* CuLa3S7Sn (space group P63): ML-r²SCAN atomization energy per atom 5.11 eV atom⁻¹